Estimates, from a fitted model

For each compound: ML-estimated formation enthalpy [eV atom⁻¹]; ML-estimated Debye characteristic temperature [K]
K2YBeF7 = -3.7 339
MgH8SeO8 (P21/c) = -1.3 403
YRh3 = -0.52 297
Na2Ge4Se9 = -0.56 177
K3Mg4Fe2F15 = -3.3 480
H12GaS6Cl3 = -0.44 216
HfN0.752C0.188 = -1.8 451
BeNi2 = -0.30 517
Ca4Cd6Si5 = -0.33 324
RhS = -0.47 405
RbMnGa3Br9Cl3 = -1.3 132
La2P = -1.2 250
TiCu2Se4 (Pnma) = -0.65 214
Li16.2558Al0.1642Si4 = -0.25 501
InAuCl6 = -0.78 145
VRh2 = -0.32 420